Machine-learning estimates for real and hypothetical materials (not first-principles results)

LiAgI2 in P3m1, #156 by ML-r2SCAN+rVV10 → basal-plane hole effective mass 1.18 m0
CaMgSi in P4/nmm, #129 by ML-DFT (r2SCAN) → basal-plane hole effective mass 0.266 m0
Cd2Mn3CrO8 in R-3m by ML-r2SCAN+U → basal-plane hole effective mass 3.3 m0
NiTiTeO6 in P-31c, #163 by ML-r2SCAN+U → basal-plane hole effective mass 6.2 m0
Rb9Eu3Ta4V2O24 in P-3m1 by ML-DFT (r2SCAN) → basal-plane hole effective mass 7.6 m0
YInO3 in P6_3/mmc, #194 by ML-DFT (r2SCAN) → basal-plane hole effective mass 2.57 m0
GdIn(BO3)2 in R-3, #148 by ML-DFT (r2SCAN) → basal-plane hole effective mass 1.75 m0
HfP2O6F2 in P-3m1, #164 by ML-r2SCAN+rVV10 → basal-plane hole effective mass 1.50 m0
LaY(AsO4)2 in I-4m2 by ML-DFT (r2SCAN) → basal-plane hole effective mass 2.92 m0
La3MnAlSe7 in P6_3, #173 by ML-r2SCAN+rVV10 → basal-plane hole effective mass 2.73 m0
K4Re2OF10 in I4/mmm, #139 by ML-r2SCAN+rVV10 → basal-plane hole effective mass 13.7 m0
RbNa(BH4)2 in R-3m, #166 by ML-DFT (r2SCAN) → basal-plane hole effective mass 3.8 m0